Machine-learning estimates, not calculations

We ran estimated r2SCAN+rVV10 on P4/nmm HfSiS(001) on Pm-3m Ti3AlN(110) and found that its work of separation per unit area is 2.3 J/m².

We ran estimated r2SCAN+rVV10 on Pm-3m KZnF3(100) on Pbam PbZrO3(001) and found that its work of separation per unit area is 1.67 J/m².

We ran estimated r2SCAN+rVV10 on CuInSe2(101) (I-42d) on La2Pd2O5(100) (P42/m) and found that its work of separation per unit area is 1.1 J/m².

We ran estimated r2SCAN+rVV10 on the Pt(111)/Ta-ended TaB2(0001) interface (remark: this method has passed no lab check, and failed one on pairs that react) and found that its interface separation energy is 6.02 J/m².

We ran estimated r2SCAN+rVV10 on TaIrTe4(001) (Pmn21) on Ti(0001) (P63/mmc) and found that its work of separation per unit area is 1.79 J/m².

When the Sc(0001)/Y2Si2O7(110) interface is calculated with estimated r2SCAN+rVV10 (remark: this method failed a lab check: a work of adhesion's change between two substrates), the interface separation energy is 1.66 J/m².

When Ti5Si3(10-10) (P63/mcm) on NbSe2(0001) (P63/mmc) is calculated with estimated r2SCAN+rVV10, the work of separation per unit area is 2.83 J/m².

We ran estimated r2SCAN+rVV10 on YZn(110) (Pm-3m) on GaF3(10-14) (R-3c) (remark: this method failed a lab check: work of separation) and found that its work of separation per unit area is 2.97 J/m².

When P63/mmc Ti2AlN(0001) on Im-3m Cs(111) is calculated with estimated r2SCAN+rVV10, the work of separation per unit area is 0.88 J/m².

When SrZn2As2(0001) (P-3m1) on Sb2Te2Se(0001) (R-3m) is calculated with estimated r2SCAN+rVV10, the work of separation per unit area is 0.49 J/m².

We ran estimated r2SCAN+rVV10 on YNiBi(100) (F-43m) on BN(0001) (P63/mmc) and found that its work of separation per unit area is 0.47 J/m².

When Ir3Si4(100) (Pnma) on Ni3Se2(10-11) (R32) is calculated with estimated r2SCAN+rVV10, the work of separation per unit area is 1.75 J/m².